# A fitted model's guesses for known or invented materials (not simulated directly)

Formula, Space group, Functional, m_h* [m0]
Tl2NpF2Cl4, "C2/m, No. 12", ML-r2SCAN+rVV10, 14.4